Machine-learned estimates follow: all values approximate what the named method would give, and none is a calculation or measurement. Some random noise has been added.

When a single Cr interstitial at the buried interface of Ir-covered Si(111) (remark: an idealized interface) is treated with estimated r²SCAN, the segregation energy (negative when the best interface site is more stable than a site inside the semiconductor) is about -1.68 eV.
Property: dopant segregation energy (best interface site relative to the semiconductor interior, negative if the interface is preferred); system: an interstitial H atom at the interface that Si(001) forms with NbAl3 (remark: an idealized interface); estimated r²SCAN value: -0.4 eV.
We consider an interface between YGa2 (relaxed from COD 1523117) and Si(001) containing the Li interstitial (remark: an idealized interface), for which the estimated r²SCAN best-site segregation energy (interface minus semiconductor interior) is -0.5 eV.
In the estimated r²SCAN description of one Fe atom in an interstitial position sitting between the La film and the Si(110) surface (remark: an idealized interface), the solute segregation energy (energy with the dopant at its preferred interface site less that with it in the semiconductor) is -2.4 eV.
Note that the estimated r²SCAN interfacial dopant segregation energy for an extra Sc atom between lattice sites sitting between the Ni3Ge film and the Si(001) surface (remark: an idealized interface) is -1.3 eV.
Result for the Li/Si(111) interface with an interstitial O atom (remark: an idealized interface), estimated r²SCAN level, bulk-to-interface segregation energy: -2.37 eV.
We report the estimated r²SCAN minimum segregation energy (interface minus semiconductor interior, at the most favourable site) for the YPt2/Si(110) heterointerface hosting one Na atom in an interstitial position (remark: an idealized interface) as -1.17 eV.
For the Cr_i defect at the interface between Cu (fcc) and Si(001) (remark: an idealized interface), we find the estimated r²SCAN segregation energy to be about -1.4 eV.
Next is Zr on Ge(111) with Ti at an interstitial site at the interface (remark: an idealized interface), where estimated r²SCAN puts the solute segregation energy (energy with the dopant at its preferred interface site less that with it in the semiconductor) at -2.96 eV.
Note on the S interstitial at the buried interface of TiNi2Ga (relaxed from COD 1522461)-covered Si(111) (remark: an idealized interface): segregation energy (best interface site versus semiconductor bulk, negative values favour pile-up) with estimated r²SCAN is -0.59 eV.
As for P on the Si sublattice at the buried interface of MoN-covered Si(001) (remark: an idealized interface), the segregation energy (best interface site versus semiconductor bulk, negative values favour pile-up) with estimated r²SCAN comes out at -1.04 eV.
We consider the VSi2/Ge(111) heterointerface hosting P at a site normally held by Ge (remark: an idealized interface), for which the estimated r²SCAN segregation energy is -1.1 eV.
Estimated interface segregation energy (lowest-energy interface site minus semiconductor bulk site) for an interstitial vanadium atom at an interface site in the Ru2Si (Co2Si type)/SiGe(110) stack (remark: an idealized interface) (estimated r²SCAN): -2.5 eV.
Turning to Sn on a host lattice site where Sc (hcp) meets SiGe(001) (remark: an idealized interface), the estimated r²SCAN segregation energy (best interface site versus semiconductor bulk, negative values favour pile-up) amounts to about -0.2 eV.
Applied to an interstitial Na atom at the interface that Si(110) forms with V3Ge (remark: an idealized interface), estimated r²SCAN gives the bulk-to-interface segregation energy as -1.3 eV.
Q: What is the estimated r²SCAN segregation energy per dopant atom for substitutional P on the Si site at the interface of Si(111) with an overlayer of Rh2Sn (remark: an idealized interface)? A: -0.77 eV.
This section concerns Pt at an interstitial site at the interface of Si(110) with an overlayer of Au (remark: an idealized interface), whose minimum segregation energy (interface minus semiconductor interior, at the most favourable site) in estimated r²SCAN is -1.13 eV.
